Estimated by a model fitted to DFT

compound; symmetry; system; functional; remark; result
α-Al2O3; R-3c, #167; defect pair of a Sb dopant on an Al site and a Lu dopant on an Al site (SbAl–LuAl); ML-estimated hybrid DFT (HSE06); shallow levels aren't counted; (0/2-) charge transition level above the VBM 6.75 eV
Si; Fd-3m; Cr migration by the vacancy mechanism, diamond-cubic, on Si's site, paired with a vacancy of Si, charge +3; surrogate DFT (r2SCAN); -; migration barrier 1.7 eV
β-Ga2O3; C2/m; Li on Ga's site next to interstitial F; ML-hybrid DFT (HSE06); shallow levels aren't counted; (0/-) charge transition level above the VBM 1.49 eV
cubic Y2O3; Ia-3; P on Y's site next to interstitial F; ML-hybrid DFT (HSE06); -; Eb (P_Y^{••} + F_i^{×} → (P_Y–F_i)^{••}, positive means attraction) 0.37 eV
ZnSe; F-43m, #216; migration of the Re interstitial, zinc-blende, 1- charge state; ML-hybrid DFT (HSE06); -; migration barrier 1.13 eV
2H-WSe2; -; defect pair of a Nb dopant on a W site and a Hf dopant on a W site (NbW–HfW); estimated hybrid DFT (HSE06); -; Eb (neutral pair from neutral constituents, positive means attraction) 0.1 eV
HfZrO4; Pc, #7; defect pair of a Si dopant on a Hf site and an As dopant on a Hf site (SiHf–AsHf), ordered alloy; ML-predicted hybrid DFT (HSE06); shallow levels aren't counted; (+/-) charge transition level above the VBM 3.48 eV
4H-SiC; P63mc; Ga on Si's site next to Zn on C's site; ML-estimated hybrid DFT (HSE06); shallow levels aren't counted; (2-/3-) charge transition level below the CBM 0.35 eV
bixbyite In2O3; Ia-3; Mo on In's site next to interstitial vanadium (V, which isn't a vacancy); surrogate hybrid DFT (HSE06); -; Eb (Fermi level at the host's own trapped hole's level, positive means attraction) -2.71 eV
wurtzite GaN; P63mc; interstitial F next to interstitial O; ML-hybrid DFT (HSE06); shallow levels aren't counted; (+/0) charge transition level below the CBM 2.42 eV
GeO2; P42/mnm; vanadium migration by the interstitial mechanism, rutile, charge +5; ML-predicted hybrid DFT (HSE06); -; migration barrier 0.95 eV
ceria (CeO2); Fm-3m; Na interstitial paired with Fe incorporated on the Ce sublattice; surrogate hybrid DFT (HSE06); shallow levels aren't counted; (-/2-) charge transition level below the CBM 0.28 eV